Neural-network predictions for real and hypothetical materials (not calculations).

At the ML-DFT (r2SCAN) level, the (101) surface plane of Ti₂P₅O₁₆ [P2/c] (from the bulk band edges) shows an ionization energy of 6.19 eV.

At the ML-r2SCAN+U level, the (100) surface plane of CoSiSe₃ [C2/c] (from the bulk band edges) shows an ionization energy of 5.60 eV.